Estimated by a model fitted to DFT

4H-SiC, nearest-neighbor pair of an extra, interstitial Co atom and Cl in place of one C atom
functional: ML-HSE06
binding energy (attraction positive) for Cl_C(+1) + Co_i(+1) → Cl_C–Co_i(+2): 0.8 eV

wurtzite GaN (P63mc), Ca_Ga substitutional defect with substitutional Y on the Ga site as its nearest neighbour
functional: surrogate HSE06
reaction energy gain for Ca_Ga(0) + Y_Ga(0) → Ca_Ga–Y_Ga(0): -0.01 eV

HfO2 (Pca21), substitutional F on the O site paired with B occupying one Hf site at nearest-neighbour distance
functional: ML-estimated HSE06
binding energy evaluated at the conduction band's bottom: 1.1 eV

α-Al2O3 (R-3c), K_i-K_i complex
functional: estimated HSE06
remark: shallow levels aren't counted
transition level above valence band (+2/0): 6.97 eV